# Learned estimates of DFT results for known or invented materials

We ran ML-r²SCAN on CaIn2PdO6 (#146) and found that its electron effective mass is 2.56 m_0.
We ran ML-r²SCAN+rVV10 on Zn2AlSb(OH)12 (#147) and found that its electron effective mass is 0.48 m_0.